Surrogate-model predictions

Crystal; Symmetry; System; Functional; Remark; Result
SiC; P63mc; As_Si + V_Si complex in charge state 0, 4H; ML-estimated r2SCAN; -; migration barrier 4.64 eV
wurtzite GaN; P63mc; Nb on the Ga site beside La on the Ga site; estimated HSE06; shallow levels aren't counted; position of the +2/+1 level above the VBM 2.14 eV
polar orthorhombic HfO2; -; complex of rhenium on the hafnium site and substitutional silicon on the oxygen sublattice; ML-HSE06; shallow levels aren't counted; position of the +7/+5 level above the VBM 1.83 eV
wurtzite ZnO; -; C on O's site next to interstitial Co; surrogate HSE06; -; binding energy when E_F lies at the valence band's top -0.91 eV
SnO2; -; +1 state of Sb_i, rutile; surrogate HSE06; -; diffusion barrier 0.67 eV
Sc2O3; Ia-3; fluorine migration by the vacancy mechanism, bixbyite, on O's site, paired with a vacancy of O, charge +1; surrogate HSE06; -; diffusion barrier 2.8 eV
α-Al2O3; -; Br on O's site next to C on O's site; ML-estimated HSE06; shallow levels aren't counted; (+5/+4) level measured from the valence band maximum 1.16 eV
Hf0.5Zr0.5O2 in hafnia's polar orthorhombic form, with Hf and Zr in alternate (001) planes; -; Te occupying one O site adjacent to one Fe atom in an interstitial position; estimated HSE06; -; binding energy with pair and constituents neutral 0.54 eV
α-SnO; P4/nmm; Ga at a site normally held by Sn and the Ba_Sn substitutional defect side by side; estimated HSE06; shallow levels aren't counted; ε(+1/-1) referenced to the valence band edge 0.21 eV
silicon; -; interstitial C next to interstitial Cu; estimated HSE06; -; energy gain upon C_i(0) + Cu_i(+1) → C_i–Cu_i(+1) 0.81 eV
monoclinic ZrO2; P21/c; one Zn atom in place of a host Zr atom immediately neighbouring Ge at a site normally held by Zr; ML-HSE06; -; binding energy of the neutral pair 0.66 eV
bixbyite Y2O3; -; Sc on Y's site next to interstitial O; ML-predicted HSE06; -; binding energy of the +2 complex 0.51 eV
w-AlN; -; Zr at a site normally held by Al next to a single La atom replacing Al; ML-predicted HSE06; -; binding energy (positive if they attract) (Fermi level at the conduction band's bottom) 0.51 eV
orthorhombic YF3; -; Te on the F site paired with a F vacancy [-2]; estimated r2SCAN; -; energy barrier for diffusion (excluding formation) 2.55 eV
α-quartz SiO2; -; Al on Si's site next to Se on O's site; surrogate HSE06; -; binding energy (positive if they attract) (Al_Si(+1) + Se_O(+2) → Al_Si–Se_O(+3)) 3.95 eV
rutile (TiO2); -; nearest-neighbour pair of N on the O sublattice and interstitial Ni; ML-HSE06; -; fixed-charge binding energy (q = -1) 0.24 eV
beta-Ga2O3; C2/m; Al on Ga's site next to interstitial Fe; ML-estimated HSE06; -; complex binding energy, Al_Ga(0) + Fe_i(+1) → Al_Ga–Fe_i(+1) -0.06 eV
A-La2O3; -; nearest-neighbour configuration of substitutional Ag on the La site and a single Sr atom replacing La; estimated HSE06; -; binding energy (positive if they attract) (Ag_La(0) + Sr_La(0) → Ag_La–Sr_La(0)) 0.72 eV
beta-Si3N4; P63/m; Ga atom occupying a Si site paired with a Ti_Si substitution; surrogate HSE06; -; binding energy for Ga_Si(-1) + Ti_Si(0) → Ga_Si–Ti_Si(-1) 0.02 eV
HfSiO4; I41/amd; single Co interstitial with interstitial Mn as its nearest neighbour; surrogate HSE06; -; stabilization energy of the pair in Co_i(0) + Mn_i(-1) → Co_i–Mn_i(-1) 0.88 eV
germanium; -; B_Ge-K_Ge pair; surrogate HSE06; -; binding energy when E_F lies at the valence band's top 0.95 eV
rock-salt MgO; -; 1NN complex of As occupying one O site with substitutional Ge on the Mg site; surrogate HSE06; -; pair binding energy for a Fermi level at mid-gap 2.48 eV
rutile GeO2; -; Te interstitial in charge state 0; ML-HSE06; -; migration barrier 0.64 eV
fluorite CeO2; -; 1NN complex of Ti on the Ce sublattice with Sc at a site normally held by Ce; ML-predicted HSE06; -; binding energy (positive if they attract) (Sc_Ce(-1) + Ti_Ce(0) → Sc_Ce–Ti_Ce(-1)) 0.34 eV